Machine-learning estimates, not calculations

tetragonal ZrO$_2$ [P4$_2$/nmc], scandium–vacancy pair moving on the zirconium sublattice, -5 charge state / estimated r²SCAN / migration barrier 2.91 eV